# Surrogate-model predictions for real and hypothetical materials

R-3c gallium oxide (01-12)/F-43m zinc sulfide (110) by ML-r2SCAN+rVV10 with HSE06 band edges -> VBM of Ga2O3 relative to ZnS -1.98 eV
BeInH5 (100) surface [P21] by ML-r2SCAN -> VBM depth below vacuum 6.80 eV
In0.6875Ga0.3125As/GaAs0.8125P0.1875 on AlAs0.1875P0.8125(110) by ML-HSE06+SOC (remark: this method failed a lab check) -> VBM of In0.6875Ga0.3125As relative to GaAs0.8125P0.1875 0.44 eV
R-3m bismuth selenide (0001)/Fd-3m ZrMo2(111) interface, coincidence cell 3 by ML-r2SCAN+rVV10 (remark: this method failed a lab check) -> separation work 2.96 J/m²
amorphous Mg-Si-Ta-O (cation ratio Mg:Si:Ta = 45:41:14) by an ML model of a learned potential -> ρ 3.62 g/cm³
CaMg3ZnO5 [R3m] by ML-r2SCAN -> r2SCAN-calculated ε_inf 3.50
Tl2Be3S4 (001) surface [Ibam] by ML-r2SCAN -> VBM depth below vacuum 4.29 eV
iridium oxide (110)–monolayer phosphorene interface by ML-r2SCAN+rVV10 with HSE06 band edges (remark: this method failed a lab check) -> n-SBH 0.30 eV
Y4In3Te4Se (201) surface [Cmmm] by ML-r2SCAN+rVV10 -> specific surface energy 0.55 J/m²
amorphous arsenic-tellurium-sulfur (16 at.% As, 78 at.% Te and 6 at.% S) by ML-r2SCAN+rVV10 (remark: a learned potential made the glass) -> energy of formation ΔE_f 0.12 eV/atom
Eu7InRh7F45 [Cmc21] by ML-r2SCAN -> bulk elastic modulus 58 GPa
β-Ga0.5Al1.5O3/β-Al0.25In0.25Ga1.5O3 heterostructure (substrate: β-Al0.5Ga1.5O3(−201)) by an ML model of a dielectric-dependent hybrid+SOC (remark: this method failed a lab check) -> CBM of β-Al0.25In0.25Ga1.5O3 relative to β-Al1.5Ga0.5O3 -1.16 eV